PrMoO4Cl (No. 2) by ML-r²SCAN -> electron band mass 2.04 m0
praseodymium nitride (100)/KPrO2(10-14) heterostructure by ML-r²SCAN+rVV10 with HSE06 band edges (remark: 4f levels left out) -> valence band lineup (PrN measured from KPrO2) 2.44 eV